Surrogate-model predictions for possibly hypothetical materials:

We ran ML-r2SCAN+U on AlV2Cu5Mo2O19 (space group P-1) and found that its minimal lattice thermal conductivity (k_min) is 1.23 W/m·K.
We ran ML-r2SCAN+rVV10 on TcGeBr2F4 (space group Pca2_1) and found that its volume per atom is 20.0 Å³ per atom.
When MgSn2HgGe2Se6 (space group C2) is calculated with ML-r2SCAN+rVV10 and r2SCAN, the maximum k_t² is 4.48 %.
We ran ML-r²SCAN on Gd3Ga5O12 garnet and found that its C44 is 89.6 GPa.
When LiZr18P6Pt2 (space group P-6m2) is calculated with ML-r²SCAN, the ε″ (interband, 1.25 eV) is 33.0.
We ran ML-r²SCAN on MnNi2InN (space group P-3m1) and found that its volume magnetization μ0M is 0.006 T.
We ran ML-r²SCAN on Ag3EuV2O8 (space group P2_1/m) and found that its estimated hydrostatic deformation potential of the gap (dE_g/dlnV) is -0.20 eV.
When Ba2CaAu9 (space group R-3m) is calculated with ML-r²SCAN, the ε″ (interband, 0.5 eV) is 77.
We ran ML-r²SCAN on Bi6MnGe2S14 (space group P3) and found that its hole DOS effective mass is 5.2 mₑ.
When Ti2Zn9Ag (space group P4/mmm) is calculated with ML-r²SCAN, the ε″ (interband, 5 eV) is 8.8.
When Mn3MoW2O12 (space group Cmce) is calculated with ML-r2SCAN+U, the ZPE is 66.8 meV/atom.
When Sc3Pd3B2Si (space group P-62m) is calculated with ML-r²SCAN, the C_abs/V of a small sphere in water (700–1350 nm) is 6.19 μm²/μm³.
We ran ML-r2SCAN shifted to the HSE06 gap on CuSn(TeO4)2 (space group P-1) and found that its RI (long-wavelength limit) is 2.14.
When BaNiAuRu (space group R3m) is calculated with ML-r²SCAN, the ρ0λ product is 23.1 ×10⁻¹⁶ Ω m².
When TiAgPd (space group Imma) is calculated with ML-r²SCAN, the universal anisotropy index A^U is 1.28.
We ran ML-r²SCAN on Ti2TaZn3 (space group P4/mmm) and found that its minimum Drude plasma frequency over polarization directions is 3.26 eV.
We ran ML-r²SCAN on Li(BF4)F (space group C2/c) and found that its estimated slope of the minimum direct gap vs. ln(V/V0) is -0.02 eV.
We ran ML-r²SCAN on Ca3TlC (space group Pm-3m) and found that its reflectivity at 550 nm is 31.8 %.
When HfTiIr (space group P6/mmm) is calculated with ML-r²SCAN, the largest sphere-integrated spin magnetic moment is 0.28 μB.
When Ta2TiNbAl4Pd2 (space group Cc) is calculated with ML-r²SCAN, the ρ0λ product is 24.7 ×10⁻¹⁶ Ω m².
When Ga8Pd2Au (space group Immm) is calculated with ML-r²SCAN, the minimum Drude plasma frequency over polarization directions is 5.14 eV.
When Sc12ZrGa3 (space group P4/mmm) is calculated with ML-r²SCAN, the longitudinal elastic wave velocity (vl) is 5.45 km/s.
We ran ML-r²SCAN on K2Pd(CN)4 (space group I-4) (T = 300 K) and found that its median lifetime of heat-carrying phonons is 2.48 ps.
We ran ML-r2SCAN + SOC on Cs2Pb(SO3)2 (space group R-3m) and found that its Eg (r2SCAN+SOC) is 3.54 eV.